Fm-3m NaCl (100) grown on Fm-3m KCl (100) by ML-r2SCAN+rVV10 with HSE06 band edges => valence-band edge of the film above that of the substrate -0.01 eV
Tm2CuB4O10 (space group R3m) by ML-DFT-r2SCAN => ΔHf -2.84 eV/atom